Calculated results with some random noise added

When the Si-vacancy pair (Si_In–v_P) in InP is calculated with approximate HSE06, the transition level above valence band (+3/+2) is -0.32 eV.
When the Al-F pair (Al_Si–F_C) in 4H-SiC is calculated with approximate HSE06, the transition level above valence band (+2/0) is 1.51 eV.
We ran approximate HSE06 on the Sn-vacancy pair (Sn_In–v_Ga) in monoclinic InGaZnO4 [P2/m] (ordered alloy) (remark: the host may rearrange around Sn_In–v_Ga(+1)) and found that its transition level above valence band (+1/-1) is 1.02 eV.